Crystal  Space group  System  Theory  Remark  Result
ZrTi2Si  Cmcm  -  ML-r²SCAN  -  bare plasma frequency ω<sub>pl</sub> 2.8 eV
Zn<sub>0.6875</sub>Mg<sub>0.3125</sub>O/CdO heterostructure, (10−10) orientation, at the in-plane lattice constant of Al<sub>0.1875</sub>Ga<sub>0.8125</sub>N  -  -  ML-HSE06+SOC  this method failed a lab check  valence band discontinuity ΔE<sub>v</sub> (positive if higher in Mg<sub>0.3125</sub>Zn<sub>0.6875</sub>O) -0.5 eV
ScPdAg<sub>2</sub>  I4/mmm, no. 139  (110)-oriented surface  ML-r²SCAN  -  workfunction 4.1 eV
Cs<sub>4</sub>Y<sub>4</sub>HfZrSe<sub>12</sub>  C2/m, no. 12  -  ML-r²SCAN+rVV10  -  predicted VBM–CBM gap 1.7 eV